Calculated results with some random noise added

With approximate HSE06, we obtain for a complex of B on the Be site and Li on the Be site in wurtzite BeO a transition level below conduction band (0/-2) of 1.81 eV.
Calculations on the Ga_Al-V_N pair in wurtzite AlN (P63mc) with approximate HSE06 (remark: at or just beyond a band edge in HSE06) yield an energy of the -2/-3 transition below the conduction band bottom of 0.2 eV.